Task: estimate the ML-r2SCAN+rVV10 with HSE06 band edges result for barium telluride (100) covered by cobalt digermanide (201) (remark: this method failed a lab check).
Answer: electron barrier 0.8 eV

Q: What does ML-r2SCAN give for Mg1 O2 Sr1 [P3121]?
A: The static dielectric constant is 11.

Task: estimate the ML-r2SCAN+rVV10 with HSE06 band edges result for Cmcm ZrSi2(010) on P-3m1 Li2CeN2(0001) (remark: this method failed a lab check).
Answer: electron barrier 0.8 eV

Task: estimate the ML-r2SCAN result for amorphous Fe58Co22P20 (remark: a learned potential made the glass).
Answer: formation energy -0.1 eV/atom

Task: estimate the ML-r2SCAN+rVV10 result for the (100) surface of Ag5 P1 Se4 Te2 [Amm2].
Answer: surface energy 0.4 J/m2

Task: estimate the ML-HSE06 result for a N-on-Al antisite defect in Al7 N8 Tl1 [Cm] (remark: further charges may be stable).
Answer: transition level above valence band (0/-1) 2.4 eV

Q: What does ML-r2SCAN give for the (10-1) surface of Bi8 Ga16 S31 Te1 [P1]?
A: The ionization energy is 5.7 eV.

Task: estimate the ML-r2SCAN result for AuGa2 on a H-terminated diamond(001) substrate.
Answer: interface energy 0.9 J/m²

Q: What does ML-r2SCANh give for LiNbO3 [R-3c]?
A: The electronic permittivity is 5.2.

Q: What does ML-r2SCAN give for Cl4 Sr1 Zn1 [Pbcn]?
A: The mean lattice thermal conductivity with one isotope of each element at 300 K by the Boltzmann equation in r2SCAN is 0.8 W/(m K).

Task: estimate the ML-HSE06 result for Hf1 O11 P2 Zr2 [P-1].
Answer: electronic permittivity 3.3

Task: estimate the ML-r2SCAN and PBEsol+U result for Ga3 Mo2 S7 [P-6].
Answer: electronic permittivity 8

Task: estimate the ML-r2SCAN+rVV10 result for Cd2 Ge2 Rh1 S8 Tl1 [Pm] (remark: without LO-TO splitting).
Answer: highest zone-center phonon frequency 428 cm-1

Q: What does ML-HSE06 give for amorphous As45Ge10Te45 (remark: a learned potential made the glass)?
A: The predicted gap without tail states is 1.4 eV.

Q: What does ML-r2SCAN+U give for lanthanum vanadate [I41/a] (remark: without LO-TO splitting)?
A: The highest zone-center phonon frequency is 860 cm-1.

Q: What does ML-r2SCAN give for the (0001) surface of Mg2 Sb2 Yb1 [P-3m1]?
A: The work function is 2.6 eV.